Surrogate-model predictions

| Crystal | Symmetry | System | Method | Remark | Result |
|---|---|---|---|---|---|
| 4H-SiC | - | Au_C-Se_Si complex | ML-predicted HSE06 | - | energy released by the reaction Au_C(-1) + Se_Si(0) → Au_C–Se_Si(-1) 3.01 eV |
| θ-Al2O3 | C2/m | Ca_Al-Mg_Al complex | surrogate HSE06 | shallow levels aren't counted | +1/0 level relative to the VBM 0.39 eV |
| β-Ga2O3 | - | +3 state of diffusing Br interstitials | ML-estimated r2SCAN | - | migration energy 0.64 eV |
| wurtzite GaN | - | Sb on Ga's site next to interstitial Na | surrogate HSE06 | - | binding energy in the neutral charge state -0.18 eV |